| formula | theory | remark | estimated optical band gap E<sub>g</sub> from the Tauc plot [eV] |
|---|---|---|---|
| non-crystalline Hf<sub>0.82</sub>Al<sub>0.11</sub>Nb<sub>0.07</sub>O<sub>1.98</sub> | ML-r2SCAN with HSE06's shift | a learned potential made the glass; this method failed a lab check | 4.59 |
| non-crystalline Si<sub>0.68</sub>Y<sub>0.32</sub>O<sub>1.84</sub> | ML-r2SCAN with HSE06's shift | a learned potential made the glass; this method failed a lab check | 6.53 |
| amorphous La11Te72S17 | ML-r2SCAN with HSE06's shift | a learned potential made the glass; this method failed a lab check | 0.72 |
| non-crystalline Ge<sub>27</sub>In<sub>11</sub>Sb<sub>27</sub>Te<sub>35</sub> | ML-r2SCAN with HSE06's shift | a learned potential made the glass; this method failed a lab check | 0.28 |